Output of a DFT surrogate for materials that may not exist (not simulated directly):

Formula, Theory, Remark, Unrelaxed work of separation [J/m2]
TaZn on amorphous HfSiO4, ML-DFT-r2SCAN, a learned potential made the glass, 0.82